Estimates, from a fitted model

# ML-estimated bandgap [electron volts]; ML-estimated melting point [K]; ML-estimated Debye temperature [K]; ML-estimated Young's modulus [GPa]; ML-estimated formation enthalpy [eV/at.]
CaSF (C2/m), 2.89 1298 395 79 -2.91
Ba2As0.97Sb1.03S5, 1.95 1118 216 42.0 -1.25
C12H6Se4.2O1.8, 1.77 576 215 14.3 0.09
Cu2.9Mg0.1NO0.396, 1.64 1284 282 82 0.03
Sr4InAgSe6, 2.21 1459 217 60 -1.64
GdRbS3Zn, 3.62 1506 231 49.1 -1.76
In9.08Bi16.92S38, 1.33 1106 207 52 -0.46
BaGeN1.84C0.16, 2.89 1493 333 107 -0.70
AgNdO2, 3.40 1970 255 78 -2.37
AgInSiSe4, 2.17 1080 196 44.7 -0.53
Mg3O11Ta6, 0.97 2233 462 245 -2.72
AlAs2K2Li, 1.67 1127 278 45.3 -0.76
Cl2Cu2O4Sr3 (No. 139), 1.45 1449 350 112 -2.26
Cl3La3S6W, 2.29 1391 250 64 -1.99
GaO6SmZn3, 3.46 1920 423 142 -2.35
Ag5BrTe2 (No. 14), 0.84 970 135 30.6 -0.22
ClGd6O25Sb3Si6, 4.57 1665 418 126 -3.09
Cu0.991Ag0.01Ga4.386Se8.613, 1.71 1245 243 60 -0.68
Br5IK2PtSr, 1.98 818 133 18.7 -1.57
Yb4Ti(SO)4, 1.46 1836 311 121 -2.84
FeP6Rb6Se19Sn3, 1.64 784 149 21.9 -0.64
BaHgO4Sn, 2.80 1477 277 99 -1.93
MnMo0.75W0.25N2, 1.06 1960 519 303 -0.59
Rb0.7Cs0.3F, 9.88 987 206 31.9 -2.88
In1.5Ho0.5S3 (Pbca), 1.36 1329 267 74 -1.13
SrMn0.06Co0.94Ge2O6, 3.06 1576 418 121 -2.18
Cd2GeSe4, 1.83 1126 193 45.0 -0.56
Ni3FeS4Cl, 0.80 1222 323 80 -0.60
Ge0.5Pb0.5Se, 0.79 918 165 38.5 -0.41
Ca2CuF2O2, 2.21 1567 460 136 -2.96
AgCs, 2.31 576 94.6 12.0 0.00
AsKNb2O8, 3.67 1384 373 91 -2.40